Machine-learning estimates, not calculations

PtGe2(010)/Hf2Si(101) junction by ML-estimated r2SCAN+rVV10 => work of separation 2.93 J/m2
Mo(110) bonded to PbWO4(001) by ML-estimated r2SCAN+rVV10 (remark: this method failed a lab check: a work of adhesion's change between two substrates) => work of separation 1.43 J/m2
NaInSe2(10-14)/BaSnO3(100) junction by ML-estimated r2SCAN+rVV10 => work of separation 1.28 J/m2
TiAl(001)/Ca3BiN(100) junction by ML-estimated r2SCAN+rVV10 (remark: this method failed a lab check: work of separation) => work of separation 1.86 J/m2